ML-r2SCAN+D3 predicts that a-Ga0.5Te0.5 (remark: a learned potential made the glass) has an estimated electronic gap not counting tail states of 1.51 eV. ML-DFT-HSE06 predicts that a-SiAlLaOxNy (Si:Al:La = 51:38:11, O:N = 90:10) (remark: a learned potential made the glass) has an estimated E_gap (incl. tail states) of 4.81 eV. ML-DFT-HSE06 predicts that amorphous Ta53Si38Sc9 oxide (remark: a learned potential made the glass) has an estimated E_gap (incl. tail states) of 4.95 eV. ML-DFT-r2SCAN gives a-YSiOxNy (Y:Si = 70:30, O:N = 60:40) (remark: a learned potential made the glass) an estimated E_gap (incl. tail states) of 3.02 eV. ML-r2SCAN+D3 gives amorphous Si30Se70 (remark: a learned potential made the glass) an estimated electronic gap not counting tail states of 2.34 eV. ML-DFT-HSE06 predicts that amorphous Ge31Ga10Se59 (remark: a learned potential made the glass) has an estimated electronic gap not counting tail states of 2.15 eV. ML-DFT-HSE06 predicts that amorphous As17Si9Se74 (remark: a learned potential made the glass) has an estimated electronic gap not counting tail states of 2.34 eV. ML-DFT-HSE06 predicts that a-GeMgOxNy (Ge:Mg = 97:3, O:N = 85:15) (remark: a learned potential made the glass) has an estimated E_gap (incl. tail states) of 3.74 eV. ML-r2SCAN+D3 gives a-Sb0.6Ge0.4 (remark: a learned potential made the glass) an estimated electronic gap not counting tail states of 1.06 eV. ML-DFT-HSE06 predicts that amorphous Si52Ti25Al23 oxynitride with 25% N (remark: a learned potential made the glass) has an estimated E_gap (incl. tail states) of 3.21 eV. ML-r2SCAN+D3 gives a-Ga0.12Ge0.06Se0.65S0.17 (remark: a learned potential made the glass) an estimated electronic gap not counting tail states of 1.46 eV. ML-DFT-HSE06 predicts that amorphous Ga69Ti31 oxynitride with 32% N (remark: a learned potential made the glass) has an estimated E_gap (incl. tail states) of 3.25 eV.